Estimates for ideal, clean interfaces

Compound  Functional  Remark  Result
Pm-3m PrCd(111) on R32 Ni3S2(10-11)  estimated r²SCAN+rVV10  -  work of separation per unit area 2.5 J m⁻²
film of Pmmn ruthenium diboride (001) on Fm$\bar{3}$m palladium(111)  estimated r²SCAN+rVV10  -  work of separation per unit area 4.4 J m⁻²
Fd-3m Bi2Ir2O7(111) on P3221 CaIr2P2(10-10)  estimated r²SCAN+rVV10  this method failed a lab check: work of separation  work of separation per unit area 2 J m⁻²
film of I4/m Nb$_{5}$Te$_{4}$(110) on I4/mcm pentatungsten trisilicide (101)  estimated r²SCAN+rVV10  -  work of separation per unit area 1.9 J m⁻²
P-62m Pt2Ge(10-10) on Pm-3m Ca3SnO(100)  estimated r²SCAN+rVV10  this method failed a lab check: work of separation  work of separation per unit area 1.8 J m⁻²
P-31m CdAs2O6(10-10) on R-3m CuInO2(01-12)  estimated r²SCAN+rVV10  -  work of separation per unit area 0.9 J m⁻²
film of I4$_{1}$/amd tin(100) on P6$_{3}$/mmc chromium aluminum carbide (10$\bar{1}$0)  estimated r²SCAN+rVV10  -  work of separation per unit area 1.3 J m⁻²
alumina(11$\bar{2}$0) (corundum structure)/osmium(0001) interface  estimated r²SCAN+rVV10  this method failed a lab check: a work of adhesion's change between two substrates  interface separation energy 1.5 J m⁻²